Estimated by a model fitted to DFT

When P63mc GaN(10-10) on P4/nmm LaCuOSe(101) is calculated with estimated r2SCAN+rVV10, the work of separation is 1.1 J/m².
When a hexagonal Ru₂B₃ (101̄2)/tetragonal Sn (101) stack is calculated with estimated r2SCAN+rVV10, the work of separation is 2.6 J/m².
When a γ′-Cu₃Al (001)/scheelite CaWO₄ (101) stack is calculated with estimated r2SCAN+rVV10 (remark: this method failed a lab check: work of separation), the work of separation is 0.7 J/m².
When a cubic HfN (100)/orthorhombic CuTe (001) stack is calculated with estimated r2SCAN+rVV10, the work of separation is 1.4 J/m².
When a L12 CuAu₃ (111)/β-K₂SO₄ (100) stack is calculated with estimated r2SCAN+rVV10 (remark: this method failed a lab check: work of separation), the work of separation is 0.3 J/m².
When P6/mmm VB2(10-12) on Fm-3m PaN(111) is calculated with estimated r2SCAN+rVV10, the work of separation is 4 J/m².
We ran estimated r2SCAN+rVV10 on R-3 CaSnO3(10-14) on I41/a SrMoO4(001) and found that its work of separation is 1.1 J/m².
We ran estimated r2SCAN+rVV10 on a cubic ZnS (100)/trigonal SrMg₂As₂ (0001) stack and found that its work of separation is 1.1 J/m².
We ran estimated r2SCAN+rVV10 on a 1T-PtTe₂ (0001)/tetragonal TiAl₃ (101) stack and found that its work of separation is 1.5 J/m².
When a monoclinic MoO₂ (101̄)/cubic DyH₂ (111) stack is calculated with estimated r2SCAN+rVV10, the work of separation is 2.9 J/m².
We ran estimated r2SCAN+rVV10 on an orthorhombic Zr₂Se (010)/fcc Pd (111) stack and found that its work of separation is 4.1 J/m².
When a tetragonal Mo₂B (101)/hexagonal MoSe₂ (0001) stack is calculated with estimated r2SCAN+rVV10 (remark: this method failed a lab check: work of separation), the work of separation is 1.4 J/m².
When Ti (0001) on top of α-cristobalite-type SiO₂ (101) is calculated with estimated r2SCAN+rVV10 (remark: this method failed a lab check: a work of adhesion's change between two substrates), the work of separation is 1.8 J/m².
We ran estimated r2SCAN+rVV10 on a rhombohedral LaCuO₃ (011̄2)/fcc Ag (100) stack and found that its work of separation is 2.2 J/m².
When Pt₃Sn (111) on top of BaF₂ (111) is calculated with estimated r2SCAN+rVV10 (remark: this method failed a lab check: a work of adhesion's change between two substrates), the work of separation is 0.5 J/m².
We ran estimated r2SCAN+rVV10 on a tetragonal Ti₂N (111)/orthorhombic PtGe (101) stack and found that its work of separation is 3.8 J/m².